Estimates, from a fitted model

Columns: ML-estimated fundamental band gap [electron volts]; ML-estimated formation enthalpy [eV/atom]
LaMg0.05H2.85 is 1.83, -0.61
Cd3Br7 is 4.42, -1.07
ErW16O44 is 1.80, -2.19
La3Ag0.97K0.03SnO7 is 3.75, -2.90
K4SnP4S12 is 2.56, -0.79
CuIn0.7Ga0.3S2 (I-42d, No. 122) is 1.68, -0.65
Ba4Bi3Se8Cl is 1.00, -1.41
Al1.7Cr0.3TiO5 is 3.04, -3.28